Estimates, from a fitted model

Each compound, then its ML-estimated thermal conductivity [W/(m K)]
BBa₂ClN₂ 2.1
NbTe₄Tl₃ [#217] 0.36
InTe₀.₅Se₀.₅ 1.9
La₂NiSb 1.5
Cr2HNCl2O4 2.4
Al₃GdO₁₀Sr₄ [#8] 1.6
Ga₄La₃O₉Sb₃Se₆ 1.5
LiLaSi2O6 2.8